ML-DFT (r2SCAN) predicts that the (001) surface of LaNbN3 in P21 has an ionization potential (IP) of 4.00 eV. ML-HSE06 with spin–orbit coupling gives the MgZnO (Mg content 31.25%)–AlGaN (Al content 87.5%) heterointerface (substrate: AlN(101̄0)) (remark: this method failed a lab check) a conduction band step from Mg₀.₃₁₂₅Zn₀.₆₈₇₅O to Al₀.₈₇₅Ga₀.₁₂₅N of 1.10 eV.